{"formula": "ZrZn2/ZnS(110) interface", "xc": "ML-r²SCAN with HSE06 band edges", "remark": "this method failed a lab check", "electron injection barrier [eV]": 1.24}
{"formula": "amorphous Al2O3-MgO-La2O3-SiO2 (molar ratio 40.1:48.2:5.8:5.8)", "xc": "ML-r²SCAN", "remark": "a learned potential made the glass", "ΔEf [eV/atom]": -3.10}
{"formula": "amorphous La52Al32Si16 oxide", "xc": "ML-HSE06", "remark": "a learned potential made the glass", "predicted bandgap with tail states [eV]": 5.33}
{"formula": "F in the Ir matrix (T = 600 K)", "xc": "ML-r²SCAN", "grain boundary segregation free energy [eV]": -1.54}
{"formula": "amorphous As39Sc7Se54", "xc": "ML-r²SCAN with HSE06's shift", "remark": "a learned potential made the glass; this method failed a lab check", "predicted Tauc gap [eV]": 1.55}
{"formula": "YTa on amorphous Al2O3", "xc": "ML-r²SCAN", "remark": "a learned potential made the glass", "rigid work of separation [J m-2]": 3.41}
{"formula": "CaRh4Ga6", "sg": "P-6m2", "xc": "ML-r²SCAN", "bare plasma frequency ωpl [eV]": 4.32}
{"formula": "BiInO3(100) on an InAs(110) substrate", "xc": "ML-r²SCAN+rVV10", "remark": "this method failed a lab check", "work per unit area to separate the interface into two free surfaces [J m-2]": 1.04}
{"formula": "Ga2HfSe4", "sg": "P3m1", "xc": "ML-r²SCAN", "r2SCAN electronic dielectric constant": 7.78}
{"formula": "CsLuW2O8", "sg": "P2/c", "case": "(11-1) surface, from the bulk band edges", "xc": "ML-r²SCAN", "E_vac − E_VBM [eV]": 7.44}
{"formula": "amorphous Cu70Zr30 oxide", "xc": "ML-r²SCAN", "remark": "a learned potential made the glass", "static relative permittivity": 17.7}
{"formula": "BaHfN2(001) with a KAuO2(001) overlayer", "xc": "ML-r²SCAN+rVV10 with HSE06 band edges", "valence band discontinuity ΔEv (positive if higher in KAuO2) [eV]": -1.63}
{"formula": "Ba2AgZr3F20", "sg": "P1", "xc": "ML-r²SCAN", "shear modulus [GPa]": 16.4}
{"formula": "YMgRhIr", "sg": "F-43m", "case": "(100) surface", "xc": "ML-r²SCAN", "E_surf [J m-2]": 1.83}
{"formula": "Zr3Al15Cu2", "sg": "P-4m2", "xc": "ML-PBEsol + SOC", "electrical resistivity at 300 K [micro-ohm cm]": 21.0}
{"formula": "Eu2Mg3Tl6Ga2Ni4", "sg": "C2/m", "case": "(11-2) surface", "xc": "an ML model of the study of adsorption in HSE06 (starting from r²SCAN's structures)", "HSE06 adsorption energy of HCOO [eV]": -2.58}
{"formula": "BaGa2Al2Se7", "sg": "Pmn2_1", "xc": "ML-r²SCAN", "bulk elastic modulus [GPa]": 30.5}
{"formula": "CuZn2InSe4", "sg": "I-42m", "case": "Al on Zn's site", "xc": "ML-r²SCAN with HSE06 band edges", "remark": "further charges may be stable", "(+/0) level relative to the valence band maximum [eV]": 1.43}
{"formula": "Ba3LaNi6O2", "sg": "R3m", "xc": "ML-r²SCAN+rVV10", "predicted band gap Eg [eV]": 0.00}
{"formula": "Ce2Np2Se3S3", "sg": "P1", "case": "(1 1 1) facet", "xc": "ML-r²SCAN", "E_vac − E_VBM [eV]": 4.14}
{"formula": "amorphous B5Te73Se22", "xc": "ML-r²SCAN+rVV10", "remark": "a learned potential made the glass", "energy of formation [eV/atom]": 0.07}
{"formula": "amorphous Sb60Sr28Al12 oxide", "xc": "ML-r²SCAN", "remark": "a learned potential made the glass", "ΔEf [eV/atom]": -2.33}
{"formula": "amorphous Te55Se34As11", "xc": "ML-r²SCAN+rVV10", "remark": "a learned potential made the glass", "tensile modulus [GPa]": 17.3}
{"formula": "Au3TaTe4", "sg": "P-43m", "xc": "ML-HSE06", "predicted band gap Eg [eV]": 1.63}